Approximate values: calculated results with some random noise added.

For a system consisting of a Σ11(332) grain boundary in Rh with C in hole 1, the approximate r²SCAN (Ansatz, on a learned potential's structure, grain ang: 15, mesh ang: 48, relaxed ang: 11) segregation energy per defect is about 0.11 eV.
Approximate DFT-HSE06 puts the binding energy (positive if they attract) (Cl_S(+1) + O_S(0) → Cl_S–O_S(+1)) for Cl on S's site next to O on S's site in 2H-WS2 (P63/mmc) at about 0.4 eV.
Q: What is the approximate DFT-r2SCAN segregation energy (from the interior of AlAs) for Cd in place of Al or Ga at the interface of AlAs on GaAs(001) (1.56×10¹⁴ per cm²)? A: 0.05 eV.
With the approximate DFT-r2SCAN functional, the segregation energy (from the interior of Si0.5Ge0.5) for a substitutional Sb impurity (Ge or Si site) at the Si0.5Ge0.5-on-Si(001) interface (0.84×10¹⁴ cm⁻²) (remark: the alloy is an ordered stand-in) works out to about 0.0 eV.
Within approximate DFT-HSE06, the binding energy (positive if they attract) (between neutral defects) for O on C's site next to a vacancy of Si in 3C-SiC (F-43m) (remark: v_Si can rearrange into a lower defect) comes to 4.4 eV.
Applied to the calcium–vacancy complex (Ca_Ga–V_Ga) in β-Ga2O3 (#12) (remark: Ca_Ga–v_Ga(0) can rearrange into a lower defect; Ca_Ga–v_Ga can rearrange into a lower defect; v_Ga can rearrange into a lower defect), approximate DFT-HSE06 gives the binding energy (positive if they attract) (between neutral defects) as 1.89 eV.
In approximate r²SCAN+rVV10, the unrelaxed work of separation associated with monolayer GeSe on Ti3C2Cl2 is 0.20 J/m².
The approximate DFT-HSE06 prediction for the binding energy (positive if they attract) (between neutral defects) of the hafnium–silicon complex (Hf_In–Si_Ga) in Ga1 In1 O4 Zn1 (#10, ordered alloy structure) is -0.14 eV.
